These calculated values have been blurred a little, so none is exact

1. 4H-SiC [P63mc], Ga on Si's site next to a vacancy of C: approximate DFT-HSE06 (+1/0) charge transition level above the VBM 1.64 eV
2. monoclinic ZrO₂ [P2₁/c], substitutional La impurity at the Zr site adjacent to a substitutional La impurity at the Zr site: approximate DFT-HSE06 association energy (energy cost of separating the pair) for Fermi level at the conduction band minimum -0.05 eV
3. orthorhombic HfO₂ [Pca2₁], substitutional Sr impurity at the Hf site: approximate DFT-HSE06 (remark: the host may rearrange around Sr_Hf(+2); the host may rearrange around Sr_Hf(+1)) (+2/+1) charge transition level above the VBM 0.69 eV
4. corundum Al₂O₃, migration of the S interstitial, q=-2: approximate DFT-r2SCAN ΔEm for 3D migration 2.15 eV
5. low quartz (SiO₂), substitutional S impurity at the O site adjacent to a substitutional C impurity at the Si site: approximate DFT-HSE06 (remark: C_Si–S_O can rearrange into a lower defect; the host may rearrange around C_Si–S_O(+2)) association energy (energy cost of separating the pair) for (C(Si)-S(O))⁺² formed from C(Si)⁺¹ + S(O)⁺¹ 1.82 eV
6. diamond cubic Si [Fd-3m], Sb on Si's site next to Zn on Si's site: approximate DFT-HSE06 association energy (energy cost of separating the pair) for (Sb(Si)-Zn(Si))⁰ formed from Sb(Si)⁺¹ + Zn(Si)⁻¹ 0.83 eV
7. beta-Ga2O3 [C2/m], Be on Ga's site next to N on O's site: approximate DFT-HSE06 (remark: Be_Ga–N_O(+1) is lower with its parts further apart) (+1/-1) charge transition level above the VBM 2.11 eV
8. ZnO, substitutional In impurity at the Zn site adjacent to a substitutional F impurity at the O site: approximate DFT-HSE06 association energy (energy cost of separating the pair) for neutral pair from neutral constituents -0.49 eV